Values estimated by a neural network for real and hypothetical materials (not simulated directly).

We ran ML-r2SCAN on the Ga_B + B_Ga antisite pair in Ag<sub>2</sub>GaBS<sub>4</sub> [I-4] (charge: 0) and found that its swap energy ΔE<sub>swap</sub> for two nearby atoms is 0.26 eV.

When HfTa<sub>2</sub>B<sub>2</sub> [P4/mbm] is calculated with ML-r2SCAN, quasi-harmonic to first order, the r2SCAN-calculated average linear thermal expansivity at T = 300 K is 5.5 ×10⁻⁶ K⁻¹.

When Mg<sub>3</sub>ZnBe<sub>4</sub>Se<sub>8</sub> [P1] is calculated with ML-r2SCAN+rVV10, the modulus of elasticity in shear is 31.7 GPa.

When monolayer WSSe (S side down) on NiSi2(111) is calculated with ML-r2SCAN+rVV10 with HSE06 band edges (remark: this method failed a lab check), the n-type Schottky barrier height is 0.54 eV.

When an olivine-type Ca<sub>2</sub>GeO<sub>4</sub>(101)/rhombohedral RbLuO<sub>2</sub>(0001) junction is calculated with ML-r2SCAN+rVV10 with HSE06 band edges, the valence band offset ΔE<sub>v</sub> (positive if lower in RbLuO<sub>2</sub>) is -1.98 eV.

When Bi migration by the vacancy mechanism in Mg21SiBi14O44 [C2/m] (charge: 2, path: the easiest) is calculated with ML-r2SCAN on a learned potential's paths, the diffusion energy barrier is 1.97 eV.

We ran ML-r2SCAN+rVV10 on CsAlO<sub>2</sub>(100) surface [Pbcm] and found that its ionization energy is 3.76 eV.

When La4Ni3Au [Pmm2] is calculated with ML-r2SCAN, the Drude plasma energy ħΩ_p is 3.99 eV.